Machine-learning estimates, not calculations

Crystal	Space group	System	Functional	Migration barrier [eV]
bulk 2H-WS$_{2}$	No. 194	Cl diffusing interstitially, 1- charge state	ML-predicted hybrid DFT (HSE06)	1.15
SiC	F-43m	Co migration by the vacancy mechanism, 3C, on Si's site, paired with a vacancy of Si, charge +1	ML-estimated DFT (r2SCAN)	5.48
rhombohedral YOF	No. 166	Sn diffusing interstitially, 4+ charge state	surrogate DFT (r2SCAN)	2.62
tetragonal SrTiO$_{3}$	No. 140	I diffusing interstitially, 1- charge state	ML-estimated DFT (r2SCAN)	1.53